SnAl$_2$ZnO$_6$ in Pc was studied in ML-r2SCAN+rVV10, where its electron band mass equals 0.35 m_e. Within ML-r2SCAN+rVV10, ZnSr$_2$Sb$_2$ in Cmc2$_1$ is found to have an electron band mass of 0.261 m_e.